Estimated by a model fitted to DFT

At the ML-estimated HSE06 level, Sc on Hf's site next to interstitial Ni in monoclinic HfO2 shows a binding energy (positive if they attract) (Sc_Hf(-1) + Ni_i(+2) → Sc_Hf–Ni_i(+1)) of 0.85 eV. At the estimated HSE06 level, an extra, interstitial Na atom beside Re at a Zn site in wurtzite ZnO in P63mc (remark: shallow levels aren't counted) shows a transition level above valence band (+2/+1) of 2.45 eV.